Surrogate-model predictions

## P-3m1 MgI2(0001) on Pnma Cd2GeAs4(100)
surrogate r²SCAN+rVV10 results
work of separation: 0.2 J/m²

## Zn(0001)/SrTe(100) junction
surrogate r²SCAN+rVV10 results
remark: this method failed a lab check: work of separation
work of separation: 0.58 J/m²

## Fm-3m PbF2(110) on I-42m Cu2WS4(001)
surrogate r²SCAN+rVV10 results
work of separation: 0.24 J/m²

## Cmcm YGe3(010) on P-3m1 Nd2O2Se(01-11)
surrogate r²SCAN+rVV10 results
remark: this method failed a lab check: work of separation
work of separation: 1.38 J/m²